ML-r²SCAN predicts that the (010) surface of SrBi2B4O10 in P-1 (from the bulk band edges) has an ionization energy of 6.1 eV.

ML-HSE06 predicts that the (1 1 0) surface plane of K2Pb2Te3 in C2/c, #15 (from the bulk band edges) has an ionization energy of 4.3 eV.

ML-r²SCAN gives the (102) surface of LuMnPO in Pmc21 (from the bulk band edges) an ionization energy of 4.1 eV.

ML-HSE06 predicts that the (0 0 1) surface plane of AgBSeS in Cc, #9 (from the bulk band edges) has an ionization energy of 5.9 eV.